Learned estimates of DFT results for real and hypothetical materials (not simulated directly):

Q: What does ML-r²SCAN give for Mg4HgS5 (space group R-3m)?
A: The mean acoustic wave velocity is 3.42 km/s.

Task: estimate the ML-r²SCAN result for the sodium magnesium plutonium sulfide Na$_2$MgPuS$_4$ (space group P2/m).
Answer: m$_{dh}$* 2.55 mₑ

Task: estimate the ML-r²SCAN result for Ba3Se2O9 (space group R-3c) (at 300 K).
Answer: polycrystalline lattice thermal conductivity (100 nm grain size) 1.07 W/(m K)

Q: What does ML-r²SCAN give for Pt$_5$ZnAl$_4$ intermetallic (space group P4/mmm)?
A: The Pugh ratio (K/G) is 3.16.

Q: What does ML-r²SCAN give for Si2AsC2NO5 (space group P1)?
A: The normal-incidence reflectance below the band gap is 0.0622.

Q: What does ML-r²SCAN+rVV10 give for Cs$_3$B$_3$Sb$_2$Pb$_6$Se$_{16}$ (space group R3) (calculated at 300 K)?
A: The median free path of the heat carriers is 9.0 nm.

Q: What does ML-r²SCAN give for the thorium neptunium selenide Th$_5$Np$_3$Se$_8$ (space group R$\bar{3}$m)?
A: The longitudinal acoustic velocity is 3.70 km/s.

Q: What does ML-r²SCAN give for MgMnRhGa intermetallic (space group R3m)?
A: The ε$_2$^inter(3 eV) is 11.9.